{"formula": "CdN2", "sg": "P43212", "case": "vacant nitrogen site", "xc": "ML-DD-RSH-CAM", "remark": "further charges may be stable", "charge-state transition level (+/0) referenced to the VBM [eV]": 2.35}
{"formula": "Rb4YAc3S8", "sg": "R-3m", "case": "yttrium antisite on the actinium site", "xc": "ML-r2SCAN with HSE06 band edges", "remark": "further charges may be stable", "charge-state transition level (+/0) referenced to the VBM [eV]": 0.24}
{"formula": "MgZn2Se3", "sg": "Cc", "case": "gallium atom occupying a zinc lattice site", "xc": "ML-r2SCAN with HSE06 band edges", "remark": "further charges may be stable", "charge-state transition level (+/0) referenced to the VBM [eV]": 2.72}
{"formula": "SrSnF6", "sg": "P312", "case": "antimony atom occupying a tin lattice site", "xc": "ML-r2SCAN with HSE06 band edges", "remark": "further charges may be stable", "charge-state transition level (+/0) referenced to the VBM [eV]": 5.67}
{"formula": "CdS", "sg": "Fm-3m", "case": "F on S's site", "xc": "ML-DD-RSH-CAM", "remark": "further charges may be stable", "charge-state transition level (+/0) referenced to the VBM [eV]": 1.52}
{"formula": "gallium(III) phosphide (GaP)", "sg": "F-43m", "case": "silicon atom occupying a gallium lattice site", "xc": "ML-r2SCAN with HSE06 band edges", "remark": "further charges may be stable", "charge-state transition level (+/0) referenced to the VBM [eV]": 2.18}
{"formula": "Li2Mn(BrO3)6", "sg": "P3", "case": "interstitial Mn", "xc": "ML-r2SCAN with HSE06 band edges", "remark": "further charges may be stable", "charge-state transition level (+/0) referenced to the VBM [eV]": 2.71}
{"formula": "Ag2InGaO4", "sg": "P-3m1", "case": "tin atom occupying an indium lattice site", "xc": "ML-HSE", "remark": "further charges may be stable", "charge-state transition level (+/0) referenced to the VBM [eV]": 1.68}